Machine-learning estimates, not calculations

surrogate r²SCAN+rVV10 gives Y2C3 (110) (I-43d) on top of LaInO3 (100) (Pnma) (remark: this method failed a lab check: work of separation) a work of separation of 2.95 J/m².
surrogate r²SCAN+rVV10 predicts that NbIr (110) (P4/mmm) on top of Cr (110) (Im-3m) has a work of separation of 4.75 J/m².
surrogate r²SCAN+rVV10 predicts that Au (111) (Fm-3m) on top of YGa2 (10-11) (P6/mmm) has a work of separation of 2.53 J/m².
surrogate r²SCAN+rVV10 predicts that Ti2C (111) (Fd-3m) on top of Ca (111) (Fm-3m) has a work of separation of 2.26 J/m².
surrogate r²SCAN+rVV10 gives YSi2 (10-10) (P6/mmm) on top of MoC (10-10) (P-6m2) a work of separation of 3.52 J/m².
surrogate r²SCAN+rVV10 predicts that Cu2SnTe3 (101) (Imm2) on top of ZrGe2 (010) (Cmcm) has a work of separation of 1.3 J/m².
surrogate r²SCAN+rVV10 predicts that P6422 TaSi2(0001) on Fm-3m Cs2TeCl6(111) (remark: this method failed a lab check: work of separation) has a work of separation of 0.69 J/m².
surrogate r²SCAN+rVV10 predicts that CaTiO3 (010) (Pnma) on top of CaMoO4 (001) (I41/a) has a work of separation of 1.42 J/m².
surrogate r²SCAN+rVV10 gives Ti2GaN (10-11) (P63/mmc) on top of Mg (0001) (P63/mmc) a work of separation of 1.88 J/m².
surrogate r²SCAN+rVV10 gives P4/nmm TaMoN(001) on I4/m Zr5Te4(110) a work of separation of 1.22 J/m².
surrogate r²SCAN+rVV10 predicts that Pt3Sn(111) on Al2O3(11−20) (corundum structure) (remark: this method failed a lab check: a work of adhesion's change between two substrates) has a work of separation of 0.91 J/m².
surrogate r²SCAN+rVV10 predicts that Al (100) (Fm-3m) on top of Sr (10-10) (P63/mmc) has a work of separation of 1.5 J/m².